Values estimated by a neural network for materials that may not exist.

Calculations on AgMgZr4 (space group Cmcm, #63) with ML-r2SCAN yield a ρ0λ product of 20 ×10⁻¹⁶ Ω m².
Calculations on Sc3NbN4 (space group P63/mmc) with ML-r2SCAN yield a ρ0λ product of 216 ×10⁻¹⁶ Ω m².
Calculations on Au3B2Ni6VZn (space group P-3m1, #164) with ML-r2SCAN yield a ρ0λ product of 15 ×10⁻¹⁶ Ω m².
Calculations on CuGaTi6 (space group F4132, #210) with ML-r2SCAN yield a ρ0λ product of 21 ×10⁻¹⁶ Ω m².
Calculations on CoIr2RhSe6Sr6 (space group C2/m, #12) with ML-r2SCAN+rVV10 yield a ρ0λ product of 154 ×10⁻¹⁶ Ω m².
With ML-r2SCAN, we obtain for Hf6NaSb2 (space group P-62m, #189) a ρ0λ product of 26 ×10⁻¹⁶ Ω m².
With ML-r2SCAN, we obtain for Al3Cr2 (space group Fd-3m, #227) a ρ0λ product of 44 ×10⁻¹⁶ Ω m².
With ML-r2SCAN, we obtain for Al3BPd9Sn3 (space group Pmn21, #31) a ρ0λ product of 23 ×10⁻¹⁶ Ω m².